Surrogate-model predictions

Compound & Symmetry & Case & Method & Remark & Result \\
\hline
monoclinic HfO2 & P21/c & nearest-neighbour configuration of the Nb_Hf substitutional defect and a single Nb atom replacing Hf & ML-HSE06 & shallow levels aren't counted & transition level above valence band (-1/-2) 4.8 eV \\
wurtzite AlN & P63mc & interstitial Co next to interstitial Li & ML-predicted HSE06 & shallow levels aren't counted & transition level for 0/-1 relative to the VBM 5.53 eV \\
2H-MoS2 & - & C on Mo's site next to Hf on Mo's site & estimated HSE06 & shallow levels aren't counted & transition level above valence band (-2/-3) 1.33 eV \\
wurtzite GaN & P63mc & complex of Ta on the Ga site and Ta substituting for Ga & surrogate HSE06 & shallow levels aren't counted & (+2/+1) level measured from the valence band maximum 2.46 eV \\
β-Ga2O3 & - & Si on Ga's site next to interstitial C & ML-predicted HSE06 & shallow levels aren't counted & location of ε(+2/+1) above the valence band edge 2.88 eV \\
3C-SiC & F-43m & As_C-O_C complex & surrogate HSE06 & shallow levels aren't counted & ε(+3/+1) above the valence band maximum 1.17 eV \\
cubic Y2O3 & - & carbon atom occupying an oxygen site next to a vacant oxygen site & estimated HSE06 & shallow levels aren't counted & transition level for +8/+6 relative to the VBM 1.44 eV \\
monoclinic ZrO2 & P21/c & Ga-on-Zr substitution adjacent to a vacancy left by a missing Zr atom & ML-HSE06 & shallow levels aren't counted & -3/-5 thermodynamic level (from VBM) 2.34 eV \\